In place of calculations or measurements, all entries below give a machine-learned model's estimate of what the named method would yield. Some random noise has been added.

Within ML-estimated HSE06, the sequential binding energy (energy with which the preformed neutral cluster holds one further neutral interstitial) for the defect in Si made by adding the Mn_i defect to a cluster of four Sb substituted next to a vacancy comes to 1.5 eV.
For reference, the ML-estimated HSE06 incremental binding energy (separate cluster and interstitial minus the combined complex, all neutral) for a single S interstitial held at a cluster of two P substituted next to a vacancy in germanium is about 2.84 eV.
Density functional theory with ML-estimated HSE06 puts the neutral complex binding energy for Zr substituting for Ge immediately neighbouring the Te_O substitutional defect in rutile GeO2 at -0.1 eV.
The ML-estimated HSE06 data give the pairwise binding energy for the first-neighbour pair formed by Mg occupying one Hf site and Mn at an interstitial site in HfO2 (P21/c) (remark: all defects neutral) as 5.94 eV.
For one C atom in an interstitial position paired with a single C atom replacing O at nearest-neighbour distance in hafnon, HfSiO4, the ML-estimated HSE06 defect binding energy (pair and separate parts all uncharged, positive means bound) is 3.95 eV.
ML-estimated r2SCAN segregation energy (best interface site versus semiconductor bulk, negative values favour pile-up) for As substituting for Si at the interface of amorphous Si0.9Ge0.1O2 on Si(001) (remark: an idealized interface; a learned potential made the glass): -0.7 eV.
For a system consisting of Ba substituting for Si directly beside Co on a host lattice site in Si (Fd-3m), the ML-estimated HSE06 binding energy (cost of moving the two defects far apart, all species neutral) is 1.61 eV.
ML-estimated HSE06 predicts the pair dissociation energy (energy needed to split the neutral pair into isolated neutral defects) for the Pt-on-Zn substitution and one La atom in place of a host Zn atom side by side in ZnSe to be 1.34 eV.
Note on Re(0001) on molybdenum disilicide-type MoSi2(001) with Zr at a coverage of 0.18 ML where the two meet (remark: this method has passed no lab check, and failed one on pairs that react): relaxed film-substrate work of separation with ML-estimated r2SCAN+rVV10 is 4.3 J/m².
As for S at a site normally held by Si at the Si(001) face beneath a layer of K (bcc) (remark: an idealized interface), the segregation energy per atom (most stable interface position minus a position inside the semiconductor) with ML-estimated r2SCAN comes out at about -2.39 eV.
